1. LiAl3 (space group Pm-3m), neutral Al vacancy, Al-rich: ML-r²SCAN formation energy 0.83 eV
2. Ga4Fe3Cu2Ir13 (space group No. 139), neutral copper-site vacancy, Cu-rich chemical potentials: ML-r²SCAN formation energy 1.22 eV
3. AsTlO3 (space group P63cm), neutral O vacancy, O-rich: ML-r²SCAN formation energy 2.00 eV
4. barium orthogermanate (Ba2GeO4) (space group No. 14), neutral oxygen-site vacancy, O-rich chemical potentials: ML-r²SCAN formation energy 3.88 eV
5. ZnTa2(P2O7)3 (space group No. 14), neutral oxygen-site vacancy, O-rich chemical potentials: ML-r²SCAN formation energy 4.01 eV
6. SrPt4Sn12 (space group No. 204), neutral platinum-site vacancy, Pt-rich chemical potentials: ML-r²SCAN formation energy 2.30 eV
7. SrCaFeO4 (space group No. 107), neutral oxygen-site vacancy, O-rich chemical potentials: ML-r²SCAN+U formation energy 1.15 eV
8. Hf2Al4C5 (space group No. 166), neutral hafnium-site vacancy, Hf-rich chemical potentials: ML-r²SCAN formation energy 7.95 eV
9. Y7Pd3 (space group No. 186), neutral yttrium-site vacancy, Y-rich chemical potentials: ML-r²SCAN formation energy 1.86 eV
10. KLiPdS5 (space group No. 11), neutral sulfur-site vacancy, S-rich chemical potentials: ML-r²SCAN formation energy 0.34 eV
11. Mg3Sc2Be12Ge6N20 (space group No. 7), neutral nitrogen-site vacancy, N-rich chemical potentials: ML-r²SCAN formation energy 3.06 eV
12. BaGa2B2O7 (space group No. 63), neutral oxygen-site vacancy, O-rich chemical potentials: ML-r²SCAN+rVV10 formation energy 4.54 eV
13. Sr2TiZrN4 (space group No. 10), neutral nitrogen-site vacancy, N-rich chemical potentials: ML-r²SCAN formation energy 2.04 eV
14. Ca4LaSbTe4 (space group No. 87), neutral tellurium-site vacancy, Te-rich chemical potentials: ML-r²SCAN+rVV10 formation energy 4.50 eV
15. Rb3La(PO4)2 (space group P-3m1), neutral O vacancy, O-rich: ML-PBE0 formation energy 4.78 eV
16. AgCrZrS4 (space group Imma), neutral Zr vacancy, Zr-rich: ML-r²SCAN formation energy 7.81 eV
17. Na7O2(PO4) (space group No. 33), neutral oxygen-site vacancy, O-rich chemical potentials: ML-r²SCAN formation energy 4.73 eV
18. TbInSiO5 (space group No. 61), neutral oxygen-site vacancy, O-rich chemical potentials: ML-r²SCAN formation energy 4.84 eV
19. TeSO5 (space group No. 2), neutral sulfur-site vacancy, S-rich chemical potentials: ML-r²SCAN+rVV10 formation energy 7.59 eV
20. barium metasilicate (BaSiO3) (space group No. 61), neutral barium-site vacancy, Ba-rich chemical potentials: ML-r²SCAN formation energy 11.14 eV
21. TlSbSe2 (space group No. 166), neutral selenium-site vacancy, Se-rich chemical potentials: ML-r²SCANh formation energy 1.86 eV
22. InGa35Al3N39 (space group No. 146), neutral nitrogen-site vacancy, N-rich chemical potentials: ML-r²SCAN formation energy 2.77 eV
23. NaBrO2·3H2O (space group P-1), neutral Br vacancy, Br-rich: ML-r²SCAN formation energy 0.77 eV
24. Ca9Hg3Se4S6O2 (space group P-3m1), neutral Ca vacancy, Ca-rich: ML-r²SCAN+rVV10 formation energy 6.96 eV
25. MnCuP (space group No. 189), neutral phosphorus-site vacancy, P-rich chemical potentials: ML-r²SCAN formation energy 1.72 eV
26. HgZnTeSe (space group Cmc21), neutral Se vacancy, Se-rich: ML-r²SCAN+rVV10 formation energy 1.95 eV
27. NaNiTaO4 (space group No. 74), neutral oxygen-site vacancy, O-rich chemical potentials: ML-r²SCAN+U formation energy 5.88 eV
28. MnFe3N4 (space group No. 26), neutral nitrogen-site vacancy, N-rich chemical potentials: ML-r²SCAN formation energy 1.22 eV
29. Na16Hg3S8 (space group No. 139), neutral sulfur-site vacancy, S-rich chemical potentials: ML-r²SCAN+rVV10 formation energy 4.09 eV
30. Ba5Te2W3O20 (space group Cm), neutral O vacancy, O-rich: ML-r²SCAN formation energy 1.29 eV
31. YNO3 (space group Pnma), neutral O vacancy, O-rich: ML-r²SCAN formation energy 3.04 eV
32. Ac4As2S3 (space group No. 166), neutral actinium-site vacancy, Ac-rich chemical potentials: ML-r²SCAN+rVV10 formation energy 7.03 eV